Zr$_6$TiGaCu$_2$Ir$_2$ (Cmmm, #65) / ML-r²SCAN / bulk modulus B: 142 GPa
SrCu$_2$ (Imma, #74) / ML-r²SCAN / reflectivity at 450 nm: 54.3 %
Ga$_2$Si$_3$O$_9$ (P6$_3$/m, #176), interstitial Si ($\mathrm{Si_{i}}$), at the defect's most favorable μ limit / ML-r2SCAN with HSE06 band edges (remark: further charges may be stable) / formation energy E$_f$ of the defect with charge +1 for a Fermi level at the top of the valence band: 2.67 eV
Mn$_3$Ru (Amm2, #38) / ML-r²SCAN / atomic volume: 13.8 Å³/atom
Y$_2$GaTi$_3$N$_6$ (C2/m, #12) / ML-r²SCAN / second-order elastic constant C$_{13}$: 115 GPa
LaNiPdAu (Pmn2$_1$, #31) / ML-r²SCAN / ε″ (interband, 5 eV): 7.51
GdSi2As2Pt4 (P21/m) / ML-r²SCAN / atomic volume: 17.6 Å³/atom
InAlP$_2$ (I$\bar{4}$2d, #122), (001) facet / ML-r²SCAN / predicted band gap at the surface: 1.41 eV